ML estimates for possibly hypothetical materials

Calculations on a-Si63C37 (ρ = 2.796 g/cm³) with ML-r²SCAN+rVV10 (remark: a learned potential made the glass) yield a formation energy E_f of 0.20 eV per atom. Calculations on a-Y2O3–B2O3 (86 mol% Y2O3, 14 mol% B2O3) with ML-r²SCAN+rVV10 (remark: a learned potential made the glass) yield a formation energy E_f of -3.68 eV per atom.